Crystal  Functional  Interfacial energy [J/m2]
YPb<sub>2</sub> contact to Si(001)  ML-r2SCAN meta-GGA  0.46
MgGa<sub>2</sub> contact to CdTe(001)  ML-r2SCAN meta-GGA  0.13
Cr<sub>3</sub>Si contact to N-terminated diamond(111)  ML-r2SCAN meta-GGA  4.24
W<sub>5</sub>Si<sub>3</sub> contact to Si(001), with Cl segregation  ML-r2SCAN meta-GGA  1.38
Pt<sub>3</sub>Sn contact to 4H-SiC(000-1)  ML-r2SCAN meta-GGA  0.03
TiAl<sub>2</sub> contact to AlGaAs<sub>2</sub>(001)  ML-r2SCAN meta-GGA  0.89
Au<sub>2</sub>Bi contact to ZnS(001)  ML-r2SCAN meta-GGA  0.60
AgZn contact to CdS(0001)  ML-r2SCAN meta-GGA  0.32
Yb3Ge5 on CdS(0001)  ML-r2SCAN meta-GGA  -0.94
TiAl contact to Ge(001)  ML-r2SCAN meta-GGA  0.44
Ni<sub>2</sub>Si contact to AlGaN<sub>2</sub>(0001)  ML-r2SCAN meta-GGA  1.99
MgRh contact to Si(110), with Li segregation  ML-r2SCAN meta-GGA  -0.91
PtBi<sub>2</sub> contact to InP(001)  ML-r2SCAN meta-GGA  0.75
VH<sub>2</sub> contact to Si(110), with N segregation  ML-r2SCAN meta-GGA  0.48
Be4B on 3C-SiC(110)  ML-r2SCAN meta-GGA  2.39
YSe contact to AlN(10-10)  ML-r2SCAN meta-GGA  1.35
Nb<sub>3</sub>Os contact to ZnSe(001)  ML-r2SCAN meta-GGA  0.85
Pd<sub>5</sub>In<sub>3</sub> contact to BeTe(110)  ML-r2SCAN meta-GGA  0.86
LaPb<sub>3</sub> contact to InGaP<sub>2</sub>(110)  ML-r2SCAN meta-GGA  0.05
Hf<sub>2</sub>Ni contact to Ga<sub>2</sub>AsSb(110)  ML-r2SCAN meta-GGA  0.05
PdSn contact to H-terminated diamond(111)  ML-r2SCAN meta-GGA  -0.04
RuGa contact to O-terminated diamond(001)  ML-r2SCAN meta-GGA  -1.86
MnSi contact to InAlAs<sub>2</sub>(001)  ML-r2SCAN meta-GGA  2.14
Ti<sub>2</sub>AlC contact to β-Ga<sub>2</sub>O<sub>3</sub>(100)  ML-r2SCAN meta-GGA  -3.36